Machine-learning estimates for known or invented materials (not calculations)

[ML-r2SCAN] BaSrAlF7 in P2/c: electron polaron binding energy Ep = 204 meV
[ML-r2SCAN] Eu2Ti9Pb3Se6O35 in P1: B/G ratio = 1.75
[ML-r2SCAN] triclinic B6 Ba3 Hf1 O18 Ti2 in P-1, triclinic: mean atomic volume = 12.2 Å3/atom
[ML-r2SCAN] tetragonal Ga5 Mg1 Pt1 in P4/mmm, tetragonal: density ρ = 7.65 g/cm3
[ML-r²SCAN+U] orthorhombic Ge1 Mg1 O8 Sc1 V2 in Pmmn, orthorhombic: Debye characteristic temperature from the first moment of the phonon spectrum = 763 K
[ML-r2SCAN] orthorhombic Na1 O6 Sb1 Te1 in Imma, orthorhombic: intensity of the strongest IR band = 1066 km/mol
[ML-r²SCAN+U shifted to the HSE06 gap] monoclinic Ba2 Ca1 O18 Sr2 W3 Zn4 in P2_1/c, monoclinic: predicted absorption threshold measured from the band-gap energy = 0.226 eV
[ML-r²SCAN+U] orthorhombic Cr1 La2 S7 Sb1 in Imma, orthorhombic: predicted band gap volume deformation potential = -0.40 eV
[ML-r2SCAN] hexagonal Ge2 Na1 Pd3 in P6/mmm, hexagonal, neutral Pd vacancy (V_Pd): change in net magnetic moment per vacancy = 0.002 μ_B
[ML-r2SCAN] monoclinic Ga1 Ni4 Pd1 in C2/m, monoclinic: charge-current spin polarization Pj = 56 %
[ML-r2SCAN] SrRhPtAl5 in P-31c: R(650 nm) = 62.9 %
[ML-r2SCAN] trigonal F3 Fr1 Hg7 O12 Si3 in P31c, trigonal: electron effective mass in the ab plane = 0.40 mₑ
[ML-r2SCAN] tetragonal In1 Pt6 Ta1 in P4/mmm, tetragonal: interband ε2 at 2 eV = 35.2
[ML-r²SCAN+U] monoclinic Cr3 Fe1 O15 Te1 V3 in Cc, monoclinic, 300 K: lattice thermal conductivity along the c axis = 6.6 W/(m K)
[ML-r2SCAN] triclinic C24H26N2O2In2 in P-1, triclinic: r2SCAN band gap before spin-orbit correction = 2.67 eV
[ML-r²SCAN shifted to the HSE06 gap] cubic Ba1 Bi1 F7 in Pa-3, cubic: direct absorption onset at α = 10 μm⁻¹ = 5.07 eV